Within ML-r²SCAN with HSE06 band edges, Al on Mg's site in MgZn3O4 (space group Cm) (in the growth that favours it most) (remark: further charges may be stable) is found to have a formation energy with the Fermi level at midgap of -1.14 eV.

Within ML-r²SCAN+rVV10, amorphous Ge41Te37S22 (remark: a learned potential made the glass) is found to have a formation energy per atom of -0.04 eV atom⁻¹.